PdInF5 (space group C2221); ML-r2SCAN meta-GGA; B_0 55 GPa
Ca2HoTaO6 (space group Fm-3m); ML-r2SCAN meta-GGA; B_0 157 GPa
C3 P2 Zr5 (space group R-3m); ML-DFT (PBEsol); B_0 192 GPa
barium gallium copper silicide (Ba9Ga5Cu24Si7) (space group R3m); ML-r2SCAN meta-GGA; B_0 66 GPa
Al7AsP6 (space group Cmc21); ML-r²SCAN+rVV10; B_0 89 GPa
SrLaNi2 (space group P21/m); ML-r2SCAN meta-GGA; B_0 37.0 GPa
CdCrPuO6 (space group P-31c); ML-r2SCAN meta-GGA; B_0 136 GPa
Mg-Pt-Hg compound Mg2PtHg3 (space group P-1); ML-r2SCAN meta-GGA; B_0 67 GPa
La-Co-Pd compound La4CoPd (space group P21/m); ML-r2SCAN meta-GGA; B_0 37.2 GPa
C13H9ClFNO (space group Cc); ML-r²SCAN+rVV10; B_0 12.6 GPa
copper calcium hafnium selenide (CuCaHfSe4) (space group Imma); ML-r2SCAN meta-GGA; B_0 57 GPa
Mn-Al-Pd compound MnAl5Pd (space group R-3m); ML-r2SCAN meta-GGA; B_0 102 GPa